# Output of a DFT surrogate (not first-principles results)

Formula & Space group & Functional & High-frequency dielectric constant ε_∞ \\
\hline
TlRbClF3 & P-1 & ML-DFT-HSE06 & 2.52 \\
Cu2CoF6 & C2/m & ML-DFT-HSE06 & 2.48 \\
WAg4Mn3O9 & P-1 & ML-HSE06, on the structure from r²SCAN & 5.92 \\
Ca2SrBaS4 & Imma & ML-DFT-HSE06 & 4.40 \\